| formula | space group | theory | predicted SOC-corrected band gap [eV] |
|---|---|---|---|
| La4Zr2CN | P-3m1 | ML-r²SCAN | 0.00 |
| GeMnSb9Ti4 | Cmm2 | ML-r²SCAN | 0.00 |
| Co3IrTe8 | R3m | ML-r2SCAN+rVV10 | 0.00 |
| Mg4S5Zn | I-4 | ML-HSE | 4.30 |